Surrogate-model predictions

## 2H-MoS2, Te on S's site next to interstitial Cu
ML-HSE06 results
neutral binding energy: 0.04 eV

## monoclinic ZrO2, substitutional Sr on the Zr sublattice beside Ba at a Zr site
ML-HSE06 results
pair binding energy (Ba_Zr(0) + Sr_Zr(-2) → Ba_Zr–Sr_Zr(-2)): 0.93 eV

## wurtzite AlN [P63mc], As on the N sublattice directly beside Fe at a site normally held by Al
surrogate HSE06 results
binding energy at E_F = mid-gap: 0.54 eV

## β-Ga2O3 [C2/m], complex of scandium replacing a gallium atom and a zinc atom occupying a gallium site
ML-estimated HSE06 results
pair binding energy for a Fermi level at mid-gap: 0.06 eV

## cubic BN, vacant N site as a nearest neighbour of Mg substituting for B
estimated HSE06 results
binding energy for Mg_B(-1) + v_N(+1) → Mg_B–v_N(0): 3.03 eV

## ZrSiO4 [I41/amd], La on the Zr site beside Cd at a Zr site
ML-predicted HSE06 results
Fermi-level-dependent binding energy at the valence band's top: 0.26 eV

## germanium, P_Ge substitutional defect as a nearest neighbour of Te occupying one Ge site
surrogate HSE06 results
reaction energy gain for P_Ge(+1) + Te_Ge(+2) + 2 e⁻ → P_Ge–Te_Ge(+1): 0.33 eV

## diamond cubic Si, Au on Si's site next to Sc on Si's site
surrogate HSE06 results
binding energy, neutral complex from neutral partners: 1.75 eV

## α-Al2O3, interstitial Li next to interstitial Ni
ML-HSE06 results
equilibrium binding energy at the conduction band's bottom: 0.87 eV

## bixbyite In2O3, Be on In's site next to Mo on In's site
ML-estimated HSE06 results
energy gain upon Be_In(-1) + Mo_In(+3) → Be_In–Mo_In(+2): 1.49 eV

## Si2N2O [Cmc21], substitutional S on the O sublattice beside Lu at a Si site
ML-HSE06 results
binding energy with pair and constituents neutral: 1.37 eV

## 4H-SiC, single Cl atom replacing Si directly beside Mg on the Si sublattice
estimated HSE06 results
binding energy in the neutral charge state: 3.93 eV

## cubic Sc2O3, complex of Si occupying one Sc site and Se substituting for O at nearest-neighbour separation
surrogate HSE06 results
binding energy (positive if they attract) (Se_O(0) + Si_Sc(+1) → Se_O–Si_Sc(+1)): 1.17 eV

## C [Fd-3m], C vacancy beside B on the C site
estimated HSE06 results
binding energy (Fermi level at the valence band's top): 3.79 eV

## monoclinic HfO2 [P21/c], interstitial hydrogen beside substitutional beryllium on the hafnium sublattice
ML-HSE06 results
charge-conserving binding energy for Be_Hf(-2) + H_i(+1) → Be_Hf–H_i(-1): 1.56 eV

## zinc-blende CdTe, Ag occupying one Cd site in the first coordination shell of Sn substituting for Cd
surrogate HSE06 results
binding energy of the +1 complex: 0.61 eV

## zinc-blende InP, nearest-neighbour configuration of the Re_In substitutional defect and Ga substituting for P
ML-estimated HSE06 results
neutral complex dissociation energy: 1.83 eV

## rhombohedral perovskite LaAlO3, Ti-on-Al substitution immediately neighbouring Mg at a site normally held by Al
surrogate HSE06 results
complex binding energy, Mg_Al(0) + Ti_Al(+1) → Mg_Al–Ti_Al(+1): 0.15 eV

## wurtzite GaN, B on Ga's site next to Sr on Ga's site
ML-predicted HSE06 results
binding energy (positive if they attract) (B_Ga(0) + Sr_Ga(-1) → B_Ga–Sr_Ga(-1)): 0.61 eV

## zinc-blende GaAs [F-43m], O occupying one As site as a nearest neighbour of the Li_i defect
ML-HSE06 results
binding energy with the Fermi level at mid-gap: 0.29 eV

## InGaZnO4 [P2/m], nearest-neighbour configuration of one Li atom in place of a host Zn atom and Mg substituting for Ga, an ordered alloy
ML-estimated HSE06 results
binding energy when E_F lies at the conduction band's bottom: -0.41 eV

## Hf0.5Zr0.5O2 in hafnia's polar orthorhombic form, with Hf and Zr in alternate (001) planes, La_Zr-Se_O pair
ML-HSE06 results
binding energy for all-neutral constituents: 1.27 eV

## zinc-blende GaSb, Si_Ga-Ti_Ga complex
ML-predicted HSE06 results
binding energy of the neutral pair: -0.18 eV

## B4 ZnO, Nb at a Zn site beside a Na atom occupying a Zn site
ML-predicted HSE06 results
binding energy (positive if they attract) (Na_Zn(-1) + Nb_Zn(+2) → Na_Zn–Nb_Zn(+1)): 1.06 eV

## β-Si3N4, Be at an interstitial site adjacent to one Mg atom in place of a host Si atom
ML-predicted HSE06 results
binding energy of the 0 complex: 3.4 eV

## 2H-WS2 [P63/mmc], complex of Al occupying one W site and one C atom in an interstitial position at nearest-neighbour separation
ML-estimated HSE06 results
pair binding energy for a Fermi level at mid-gap: 3.14 eV

## fluorite CaF2, gallium atom occupying a calcium site paired with an yttrium atom occupying a calcium site
surrogate HSE06 results
binding energy for E_F pinned at the conduction band's bottom: 0.68 eV

## bulk 2H-WSe2, In substituting for W beside Ca substituting for W
ML-HSE06 results
binding energy (Fermi level at mid-gap): 0.05 eV

## α-quartz GeO2 [P3121], nearest-neighbor pair of Ca substituting for Ge and C at an O site
ML-predicted HSE06 results
binding energy (attraction positive) for C_O(+2) + Ca_Ge(+1) → C_O–Ca_Ge(+3): 6.1 eV